Rough figures, taken from calculations and perturbed at random

Q: What does approximate HSE06 give for the first-neighbour pair formed by a single W atom replacing Hf and substitutional Mg on the Hf site in monoclinic HfO2 (P21/c)?
A: The binding energy of the 0 complex is 1.35 eV.